Estimated by a model fitted to DFT

{"formula": "monoclinic HfO2", "sg": "P21/c", "case": "Cu interstitial as a nearest neighbour of the P-on-Hf substitution", "xc": "estimated HSE06", "binding energy in the neutral charge state [eV]": 2.78}